Learned estimates of DFT results for real and hypothetical materials (not simulated directly):

When Bi3O3(TaO4) (space group R3m) is calculated with ML-r2SCAN meta-GGA, the electron Frohlich coupling is 2.20.